Estimates, from a fitted model

# ML-estimated direct gap E_g^d [eV]
Zn3BiO3: 1.67
Ba5As4O15: 6.10
H11PbO0.24C5.76Br3N2: 3.01
BaWSe4: 1.70
ZnS3Te: 2.23
PtSi3As2 (P1, no. 1): 1.26
In2Ag2SeS3: 1.61
Sb9PO25: 3.60
Bi0.81Sb1.19Te1.3Se1.7: 0.11
CuPdSe3: 0.64
Sn0.9In0.1S: 1.29
K2WS4: 2.60
(ZrH3NH3)3Bi2Br9: 2.61
CaPt(PO4)2: 3.00
KO7Si2W: 3.30
Ba3Er2Ag10Se6S5: 1.86